At the ML-DFT-r2SCAN level, amorphous Si0.59Sr0.41O1.59 (remark: a learned potential made the glass) shows an energy of formation per atom of -3.11 eV atom⁻¹.
According to ML-DFT-r2SCAN, TlK3Sb2O5 (Cm) has a predicted band-gap energy of 2.63 eV.
At the ML-r²SCAN+rVV10 level, a (310) slab of SnHg2SiAs4 (I-4) shows a surface energy σ of 0.67 J m-2.
At the ML-r²SCAN+rVV10 level, amorphous Si34Ag16Te50 (remark: a learned potential made the glass) shows an elastic modulus (E) of 33.5 GPa.
According to ML-DFT (LDA), a V_N⁰ center in Ti2GdGaN2 (P6_3/mmc) (under nitrogen-rich conditions) has an E_form of 4.60 eV.
At the ML-r²SCAN+rVV10 level, double-layer CdInP2Se6 (remark: this method failed a lab check) shows a work of separation W_sep of 0.258 J m-2.
According to ML-DFT-r2SCAN, a (13-40) slab of MoCu4InO6 (P3) has a workfunction of 4.75 eV.
At the ML-r²SCAN+rVV10 level, PbNpO2(TeO3)2 (C2/m) shows a predicted band-gap energy of 1.57 eV.
According to ML-r²SCAN with hybrid band edges, the interface between amorphous Ti0.9B0.1O1.95 and InGaAs2 (remark: a learned potential made the glass; this method failed a lab check) has an electron tunneling barrier of 1.47 eV.
According to an ML model of a dielectric-dependent hybrid + spin-orbit coupling, PbHf0.25Ti0.75O3/LaAlO3, (001) orientation, at the in-plane lattice constant of Sr0.5Pb0.5Ti0.75Ge0.25O3 (remark: this method failed a lab check) has a conduction-band edge of LaAlO3 above that of PbHf0.25Ti0.75O3 of 1.95 eV.
At the ML-r²SCAN+rVV10 with HSE06 band edges level, a VN (100) contact to SnS2 monolayer (remark: this method failed a lab check) shows an electron Schottky barrier of 0.14 eV.
According to ML-r²SCAN+rVV10, RbLiMg2As2 (P4mm) has a ΔH_f of -0.86 eV atom⁻¹.
According to ML-r²SCAN+rVV10, Ba2KNaBr6 (R3) has a predicted band-gap energy of 5.12 eV.
At the ML-DFT-r2SCAN level, a (10-1) slab of SnSiSe3 (P2_1/m) shows an IP of 5.20 eV.
According to ML-r²SCAN+rVV10, LiAgH4C8Br8 (I-42d) has a ΔH_f of -0.08 eV atom⁻¹.
According to ML-DFT-r2SCAN, Ru2NdB2 (Fddd) has a ρ(300 K) of 55 micro-ohm cm.
At the ML-DFT-HSE06 level, Ag6TeF12 (R-3) shows a predicted band-gap energy of 0.00 eV.
According to ML-r²SCAN with HSE06 band edges, a v_Mn center in VMn2O5 (P3_121) (remark: further charges may be stable) has a (0/-) charge transition level above the VBM of 0.80 eV.
At the ML-DFT-r2SCAN level, Cs6KRbSi4Pb4 (P-1) shows an ε_inf of 6.95.
According to ML-r²SCAN+rVV10, Ho6YLaS12 (P3m1) has a modulus of rigidity (G) of 25.1 GPa.
At the ML-DFT-r2SCAN level, amorphous Si0.82P0.09B0.09O2 (remark: a learned potential made the glass) shows a dielectric constant κ (static) of 3.80.
At the ML-DFT-r2SCAN level, Mg14CuCaO16 (Pmmm) (remark: without LO-TO splitting) shows a highest Γ-point phonon frequency of 646 1/cm.
According to an ML model of the study of a defect (r²SCAN+rVV10, against HSE06's band edges), a Cl_i center in GaHgSbTe (R3m) (remark: further charges may be stable) has a mid-gap defect formation energy in the most favourable chemical-potential limit of 1.74 eV.
At the ML-DFT-r2SCAN level, amorphous AlScOxNy (Al:Sc = 65:35, O:N = 67:33) (remark: a learned potential made the glass) shows an energy of formation per atom of -2.61 eV atom⁻¹.